ML estimates:

When an amorphous SiO2–HfO2 dielectric stack incorporating a layer of Cs–Sr–O with cation fractions of 75% Cs and 25% Sr is calculated with ML-DFT (r2SCAN) (remark: a learned potential made the glass; this method failed a lab check; the HfO2 is largely crystalline), the gate threshold voltage shift is -2.056 V. When an amorphous SiO2–HfO2 dielectric stack incorporating a layer of Ba–Eu–O with cation fractions of 50% Ba and 50% Eu is calculated with ML-DFT (r2SCAN) (remark: a learned potential made the glass; this method failed a lab check; the HfO2 is largely crystalline), the gate threshold voltage shift is -0.968 V. We ran ML-DFT (r2SCAN) on an amorphous SiO2–HfO2 dielectric stack incorporating a layer of Ce–Po–O with cation fractions of 50% Ce and 50% Po (remark: a learned potential made the glass; this method failed a lab check; the HfO2 is largely crystalline) and found that its gate threshold voltage shift is -0.709 V. When an amorphous SiO2–HfO2 dielectric stack incorporating a layer of Pt–Ge–O with cation fractions of 50% Pt and 50% Ge is calculated with ML-DFT (r2SCAN) (remark: a learned potential made the glass; this method failed a lab check; the HfO2 is largely crystalline), the gate threshold voltage shift is -0.358 V. When an amorphous SiO2–HfO2 dielectric stack incorporating a layer of La–Tl–O with cation fractions of 75% La and 25% Tl is calculated with ML-DFT (r2SCAN) (remark: a learned potential made the glass; this method failed a lab check; the HfO2 is largely crystalline), the gate threshold voltage shift is -0.785 V. We ran ML-DFT (r2SCAN) on an amorphous SiO2–HfO2 dielectric stack incorporating a layer of Ag–Nb–O with cation fractions of 75% Ag and 25% Nb (remark: a learned potential made the glass; this method failed a lab check; the HfO2 is largely crystalline) and found that its gate threshold voltage shift is -0.860 V. When amorphous SiO2/HfO2 with an oxide layer of 75% Ca and 25% C is calculated with ML-DFT (r2SCAN) (remark: a learned potential made the glass; this method failed a lab check; the HfO2 is largely crystalline), the gate threshold voltage shift is -0.805 V. When an amorphous SiO2–HfO2 dielectric stack incorporating a layer of Na–Ge–O with cation fractions of 75% Na and 25% Ge is calculated with ML-DFT (r2SCAN) (remark: a learned potential made the glass; this method failed a lab check; the HfO2 is largely crystalline), the gate threshold voltage shift is -1.225 V. We ran ML-DFT (r2SCAN) on an amorphous SiO2–HfO2 dielectric stack incorporating a layer of Y–Th–O with cation fractions of 75% Y and 25% Th (remark: a learned potential made the glass; this method failed a lab check; the HfO2 is largely crystalline) and found that its gate threshold voltage shift is -0.380 V. When an amorphous SiO2–HfO2 dielectric stack incorporating a layer of Yb–Ti–O with cation fractions of 75% Yb and 25% Ti is calculated with ML-DFT (r2SCAN) (remark: a learned potential made the glass; this method failed a lab check; the HfO2 is largely crystalline), the gate threshold voltage shift is -0.153 V. We ran ML-DFT (r2SCAN) on an amorphous SiO2–HfO2 dielectric stack incorporating a layer of Ba–Cs–O with cation fractions of 75% Ba and 25% Cs (remark: a learned potential made the glass; this method failed a lab check; the HfO2 is largely crystalline) and found that its gate threshold voltage shift is -1.566 V. We ran ML-DFT (r2SCAN) on an amorphous SiO2–HfO2 dielectric stack incorporating a layer of Ce–Ge–O with cation fractions of 50% Ce and 50% Ge (remark: a learned potential made the glass; this method failed a lab check; the HfO2 is largely crystalline) and found that its gate threshold voltage shift is -0.401 V. When an amorphous SiO2–HfO2 dielectric stack incorporating a layer of Nb–Ce–O with cation fractions of 75% Nb and 25% Ce is calculated with ML-DFT (r2SCAN) (remark: a learned potential made the glass; this method failed a lab check; the HfO2 is largely crystalline), the gate threshold voltage shift is -0.384 V. When an amorphous SiO2–HfO2 dielectric stack incorporating a layer of Y–Ga–O with cation fractions of 75% Y and 25% Ga is calculated with ML-DFT (r2SCAN) (remark: a learned potential made the glass; this method failed a lab check; the HfO2 is largely crystalline), the gate threshold voltage shift is -0.295 V. When an amorphous SiO2–HfO2 dielectric stack incorporating a layer of Ra–Yb–O with cation fractions of 50% Ra and 50% Yb is calculated with ML-DFT (r2SCAN) (remark: a learned potential made the glass; this method failed a lab check; the HfO2 is largely crystalline), the gate threshold voltage shift is -0.773 V. We ran ML-DFT (r2SCAN) on an amorphous SiO2–HfO2 dielectric stack incorporating a layer of Pb–Zr–O with cation fractions of 50% Pb and 50% Zr (remark: a learned potential made the glass; this method failed a lab check; the HfO2 is largely crystalline) and found that its gate threshold voltage shift is -0.528 V. We ran ML-DFT (r2SCAN) on an amorphous SiO2–HfO2 dielectric stack incorporating a layer of Y–Zr–O with cation fractions of 75% Y and 25% Zr (remark: a learned potential made the glass; this method failed a lab check; the HfO2 is largely crystalline) and found that its gate threshold voltage shift is -0.307 V. We ran ML-DFT (r2SCAN) on amorphous SiO2/HfO2 with an oxide layer of 75% Na and 25% Te (remark: a learned potential made the glass; this method failed a lab check; the HfO2 is largely crystalline) and found that its gate threshold voltage shift is -1.372 V. We ran ML-DFT (r2SCAN) on an amorphous SiO2–HfO2 dielectric stack incorporating a layer of La–Yb–O with cation fractions of 75% La and 25% Yb (remark: a learned potential made the glass; this method failed a lab check; the HfO2 is largely crystalline) and found that its gate threshold voltage shift is -0.557 V. We ran ML-DFT (r2SCAN) on an amorphous SiO2–HfO2 dielectric stack incorporating a layer of In–V–O with cation fractions of 50% In and 50% V (remark: a learned potential made the glass; this method failed a lab check; the HfO2 is largely crystalline) and found that its gate threshold voltage shift is -0.144 V. We ran ML-DFT (r2SCAN) on an amorphous SiO2–HfO2 dielectric stack incorporating a layer of In–Ce–O with cation fractions of 75% In and 25% Ce (remark: a learned potential made the glass; this method failed a lab check; the HfO2 is largely crystalline) and found that its gate threshold voltage shift is -0.244 V. We ran ML-DFT (r2SCAN) on an amorphous SiO2–HfO2 dielectric stack incorporating a layer of Lu–Sr–O with cation fractions of 75% Lu and 25% Sr (remark: a learned potential made the glass; this method failed a lab check; the HfO2 is largely crystalline) and found that its gate threshold voltage shift is -0.497 V. We ran ML-DFT (r2SCAN) on amorphous SiO2/HfO2 with an oxide layer of 75% Zr and 25% Po (remark: a learned potential made the glass; this method failed a lab check; the HfO2 is largely crystalline) and found that its gate threshold voltage shift is -0.532 V. When amorphous SiO2/HfO2 with an oxide layer of 75% Al and 25% Rb is calculated with ML-DFT (r2SCAN) (remark: a learned potential made the glass; this method failed a lab check; the HfO2 is largely crystalline), the gate threshold voltage shift is -0.569 V.